crystal  functional  remark  work of separation [J/m^2]
film of Bi₁₂GeO₂₀(100) (I23) on Ba₂HfS₄(001) (I4/mmm)  ML-r²SCAN+rVV10  this method failed a lab check  0.77
film of SrMg₂As₂(0001) (P-3m1) on AuSn₄(010) (Ccce)  ML-r²SCAN+rVV10  this method failed a lab check  0.85